Surrogate-model predictions

fcc Pt(111)/1T-PtTe2(0001)
functional: estimated r²SCAN+rVV10
separation work: 1.85 J m⁻²